Estimates, from a fitted model

# ML-estimated heat conductivity [W/(cm K)]; ML-estimated highest zone-centre phonon frequency [cm⁻¹]; ML-estimated modulus of rigidity [GPa]; ML-estimated formation enthalpy [eV per atom]; ML-estimated atomic volume [Å³/atom]
lithium aluminum sulfide LiAlS2 | 0.104 466 23.4 -1.5 19.7
mercury zinc telluride Hg0.09Zn0.91Te | 0.0298 192 22.4 -0.55 28
Cs0.9Rb0.1Cl | 0.0066 124 9.0 -2.3 36
scandium cadmium telluride Sc2CdTe4 | 0.0143 231 17.5 -1.1 31
Na3Cd2SiO6 | 0.0251 859 30.7 -2.1 13.4
hafnium palladium selenide Hf2PdSe6 | 0.052 245 21.7 -1.1 23
vanadium tantalum silicide V2.55Ta0.45Si (Pm-3n) | 0.145 373 81 -0.45 13.7
Zn0.77Mn0.23S | 0.056 333 27.8 -1.0 20